Estimated by a model fitted to DFT

When Pnnm CuSe2(101) deposited on Pnma BaCeO3(010) is calculated with ML-predicted r2SCAN+rVV10 (remark: this method failed a lab check: work of separation), the ideal work of separation is 0.79 J m-2.